The numbers that follow are not calculations or measurements: all are machine-learned estimates of what the specified method would give. Some random noise has been added.

Next is Ag(111) on rock salt-type TaN(001) with 14.2 atoms of H per square nanometre between them (remark: this method has passed no lab check, and failed one on pairs that react), where ML-r2SCAN+rVV10 puts the impurity-modified work of separation at 1.5 J/m2.
Turning to germanium containing one Cr atom in an interstitial position attached to the B4V cluster, the ML-HSE06 trap binding energy (last interstitial only, all species neutral, positive if trapped) amounts to 4.02 eV.
The neutral-pair binding energy (positive when the pair is more stable than its separate neutral parts) that ML-HSE06 assigns to α-Al2O3 with Bi at a site normally held by O sitting right next to the Y-on-Al substitution is -0.36 eV.
The short answer is that the ML-HSE06 complex binding energy (sum of the two neutral formation energies minus that of the neutral pair) for a defect pair in litharge-type SnO with the N-on-O substitution next to the Pt_i defect is about 1.41 eV.
Next is a substitutional Ge atom located at the Si(111)/Er5Si3 boundary (remark: an idealized interface), where ML-r2SCAN puts the interfacial segregation energy (energy at the preferred interface site, taking the semiconductor interior as zero) at 0.14 eV.
We consider substitutional Ta on the Sr site immediately neighbouring an extra Li atom between lattice sites in SrTiO3 (I4/mcm), for which the ML-HSE06 defect-pair binding energy (all species neutral, positive for attraction) is 1.3 eV.
